Rough figures, taken from calculations and perturbed at random

According to approximate HSE06 hybrid DFT, the Si-C pair (Si_Zr–C_O) in monoclinic ZrO₂ in P2₁/c has an Eb for C_O (q = +3) + Si_Zr (q = 0) → (C_O-Si_Zr) (q = +3) (> 0 is attractive) of 3.17 eV. At the approximate r2SCAN meta-GGA level, Ti migration by the interstitial mechanism in MoS2 in P63/mmc (bulk 2H, charge +2, unpaired electrons: 2) (remark: r2SCAN's barrier changed by -0.16 eV from the smaller supercell to the larger, so it may not be converged in the cell's size) shows a migration barrier in the (0 0 1) plane of 0.99 eV. At the approximate HSE06 hybrid DFT level, the Zn-Cl pair (Zn_Cu–Cl_O) in cuprite (Cu₂O) shows an Eb for Cl_O (q = +1) + Zn_Cu (q = 0) → (Cl_O-Zn_Cu) (q = +1) (> 0 is attractive) of 0.46 eV. At the approximate HSE06 hybrid DFT level, the vacancy-vacancy pair (V_Si–V_Si) in zinc blende SiGe (alloy in an ordered configuration) (remark: v_Si–v_Si(0) can rearrange into a lower defect; v_Si–v_Si(-2) can rearrange into a lower defect; v_Si–v_Si can rearrange into a lower defect) shows a trap depth Ec − Et (-2/0) of 0.68 eV. According to approximate HSE06 hybrid DFT, Bᵢ diffusion in tetragonal GeO₂ in P4₂/mnm (rutile, 3+ charge state) has a [0 0 1] migration barrier of 1.43 eV. According to approximate HSE06 hybrid DFT, the Ge-Al pair (Ge_In–Al_In) in bixbyite In₂O₃ has an Eb for Fermi level in the middle of the gap (> 0 is attractive) of -0.27 eV. According to approximate HSE06 hybrid DFT, In on Hf's site next to La on Hf's site in monoclinic HfO2 in P21/c (remark: the host may rearrange around In_Hf–La_Hf(0)) has a trap level Et − Ev (-2/0) of 1.48 eV. At the approximate HSE06 hybrid DFT level, the S-In pair (S_Ge–In_Ge) in diamond-cubic Ge shows a trap level Et − Ev (0/+1) of 0.4 eV. At the approximate HSE06 hybrid DFT level, the Zn-Sn pair (Zn_Si–Sn_Si) in diamond cubic Si shows an Eb for Sn_Si (q = 0) + Zn_Si (q = -1) → (Sn_Si-Zn_Si) (q = -1) (> 0 is attractive) of 0.39 eV. At the approximate HSE06 hybrid DFT level, the O-Ga pair (O_C–Ga_Si) in 4H-SiC shows a trap level Et − Ev (0/+1) of 2.65 eV. At the approximate HSE06 hybrid DFT level, Hf on Al's site next to interstitial H in alpha-Al2O3 in R-3c shows a trap depth Ec − Et (0/+2) of 3.64 eV. According to approximate HSE06 hybrid DFT, Ti on Si's site next to interstitial H in β-Si3N4 in P63/m (remark: some electrons of Ti_Si–H_i(-3) may be the host's own) has a trap level Et − Ev (-3/-2) of 5.7 eV. At the approximate HSE06 hybrid DFT level, Li on Ga's site next to Zn on Ga's site in β-Ga2O3 in C2/m shows an Eb for Li_Ga (q = -1) + Zn_Ga (q = -1) → (Li_Ga-Zn_Ga) (q = -2) (> 0 is attractive) of -0.08 eV. At the approximate HSE06 hybrid DFT level, the H-F pair (Hᵢ–Fᵢ) in α-GaN (remark: F_i–H_i can rearrange into a lower defect) shows a trap depth Ec − Et (0/+1) of 3.1 eV. At the approximate r2SCAN meta-GGA level, Asᵢ diffusion in cubic CdTe in F4̄3m (zinc-blende, 1+ charge state) shows a migration barrier for 3D diffusion of 0.48 eV. According to approximate HSE06 hybrid DFT, a vacancy of O next to a vacancy of Si in HfSiO4 in I41/amd (remark: v_O–v_Si can rearrange into a lower defect; v_Si(0) can rearrange into a lower defect; v_Si can rearrange into a lower defect) has an Eb for neutral defects (> 0 is attractive) of 6.34 eV. According to approximate HSE06 hybrid DFT, the N-Al pair (N_O–Al_Hf) in monoclinic HfZrO₄ in Pc (alloy in an ordered configuration) has an Eb for Fermi level at the conduction band minimum (> 0 is attractive) of -0.48 eV. According to approximate HSE06 hybrid DFT, the Li-Ga pair (Liᵢ–Ga_Si) in α-quartz SiO₂ (remark: Ga_Si–Li_i(-2) can rearrange into a lower defect; the host may rearrange around Ga_Si–Li_i(-2); some electrons of Ga_Si–Li_i(-2) may be the host's own; Ga_Si–Li_i can rearrange into a lower defect) has a trap level Et − Ev (-2/0) of 7.42 eV. At the approximate HSE06 hybrid DFT level, the Si-C pair (Si_B–C_N) in cubic BN shows an Eb for C_N (q = 0) + Si_B (q = +1) → (C_N-Si_B) (q = +1) (> 0 is attractive) of 0.15 eV. According to approximate HSE06 hybrid DFT, the Zr-C pair (Zr_Al–C_N) in wurtzite AlN (remark: at or just beyond a band edge in HSE06) has a trap level Et − Ev (-2/-1) of 5.98 eV. According to approximate HSE06 hybrid DFT, Ga on As's site next to Mg on Ga's site in zinc-blende GaAs in F-43m has a trap level Et − Ev (-2/-1) of 0.95 eV. According to approximate HSE06 hybrid DFT, B on Mg's site next to a vacancy of Mg in MgO in Fm-3m has a trap level Et − Ev (0/+1) of 0.53 eV. At the approximate r2SCAN meta-GGA level, Sc migration by the vacancy mechanism in SnO2 in P42/mnm (rutile, on Sn's site, paired with a vacancy of Sn, charge -5) (remark: r2SCAN's barrier changed by -0.33 eV from the smaller supercell to the larger, so it may not be converged in the cell's size; The guest and the vacancy have formal charges of one sign, so they may repel, and be kept together only by the definition) shows a migration barrier for 3D diffusion of 2.29 eV. According to approximate HSE06 hybrid DFT, the vacancy-B pair (V_N–B_Si) in orthorhombic Si₂N₂O in Cmc2₁ (remark: B_Si–v_N(+2) can rearrange into a lower defect; B_Si–v_N can rearrange into a lower defect) has a trap depth Ec − Et (0/+2) of 5.47 eV. At the approximate HSE06 hybrid DFT level, the O-Sn pair (Oᵢ–Sn_In) in monoclinic InGaZnO₄ in P2/m (alloy in an ordered configuration) (remark: Sn_In–O_i(-1) is lower with its parts further apart) shows a trap level Et − Ev (-1/+1) of 2.65 eV. According to approximate HSE06 hybrid DFT, the Si-Si pair (Si_C–Si_C) in cubic C in Fd3̄m has an Eb for Si_C (q = 0) + Si_C (q = 0) → (Si_C-Si_C) (q = 0) (> 0 is attractive) of -3.11 eV. According to approximate HSE06 hybrid DFT, the La-La pair (La_Ca–La_Ca) in cubic CaF₂ has an Eb for La_Ca (q = +1) + La_Ca (q = +1) → (La_Ca-La_Ca) (q = +2) (> 0 is attractive) of -0.82 eV. According to approximate r2SCAN meta-GGA, Au-vacancy-assisted migration of Au-site Ti in cubic Au in Fm3̄m (fcc) has a migration barrier for 3D diffusion of 1.13 eV. According to approximate HSE06 hybrid DFT, the vacancy-Zr pair (V_O–Zr_La) in hexagonal La₂O₃ has an Eb for Zr_La (q = -1) + V_O (q = -2) → (Zr_La-V_O) (q = -3) (> 0 is attractive) of 0.62 eV.